ML-r2SCAN+rVV10 gives CuGaTe2(110) [I-42d] on a GaAs(100) [F-43m] substrate, coincidence cell 2 (remark: this method failed a lab check) a work of separation of 1.0 J/m2.

ML-r2SCAN predicts that orthorhombic AgPtPd2Ca4 in Pmma has a rigidity modulus of 24 GPa.